Machine-learning estimates, not calculations

Formula & Functional & Remark & W$_{sep}$ [J m-2] \\
\hline
tetragonal tungsten monoboride (001)/cubic lanthanum nitride (100) & ML-estimated r2SCAN+rVV10 & this method failed a lab check: work of separation & 1.56 \\
cubic thorium (110)/tetragonal niobium arsenide (103) & ML-estimated r2SCAN+rVV10 & - & 2.81 \\
Fm-3m ZrC(100) on Pm-3m MgAu(100) & ML-estimated r2SCAN+rVV10 & - & 2.81 \\
orthorhombic yttrium fluoride (010)/rhombohedral RbDyO$_{2}$ (10$\bar{1}$4) & ML-estimated r2SCAN+rVV10 & - & 0.67 \\
P4/mmm TaRu(101) on Fm-3m BaTe(100) & ML-estimated r2SCAN+rVV10 & this method failed a lab check: work of separation & 1.1 \\
hexagonal titanium diboride (0001)/cubic rubidium oxide (111) & ML-estimated r2SCAN+rVV10 & this method failed a lab check: work of separation & 0.77 \\
cubic molybdenum (100)/cubic lanthanum oxide (110) & ML-estimated r2SCAN+rVV10 & this method failed a lab check: work of separation & 1.64 \\
hexagonal manganese arsenide (10$\bar{1}$0)/cubic V$_{3}$Sn (100) & ML-estimated r2SCAN+rVV10 & - & 2.77 \\
cubic lithium telluride (110)/tetragonal barium titanate (110) & ML-estimated r2SCAN+rVV10 & - & 0.83 \\
trigonal tantalum hemicarbide (0001)/cubic ErMg (111) & ML-estimated r2SCAN+rVV10 & - & 3.36 \\
Pnma Nb2C(011) on Im-3m Fe(100) & ML-estimated r2SCAN+rVV10 & - & 3.56 \\
hexagonal Pt$_{2}$Si$_{3}$ (0001)/cubic LiGa (111) & ML-estimated r2SCAN+rVV10 & - & 1.85 \\
cubic gold (111)/hexagonal lithium arsenide (0001) & ML-estimated r2SCAN+rVV10 & this method failed a lab check: work of separation & 1.16 \\
orthorhombic zirconium disilicide (010)/tetragonal rubidium tetrafluoroaluminate (100) & ML-estimated r2SCAN+rVV10 & this method failed a lab check: work of separation & 0.83 \\
orthorhombic platinum tetrafluoride (100)/rhombohedral tellurium trioxide (0001) & ML-estimated r2SCAN+rVV10 & - & 1.11 \\
tetragonal thulium oxyiodide (001)/orthorhombic platinum tetrafluoride (010) & ML-estimated r2SCAN+rVV10 & - & 0.21 \\